Estimated by a model fitted to DFT

With ML-estimated DFT-HSE06, we obtain for the vacancy-Na pair (V(Hf)–Naᵢ) in monoclinic hafnium oxide (remark: shallow levels aren't counted) a transition level above valence band (+2/+1) of 0.31 eV.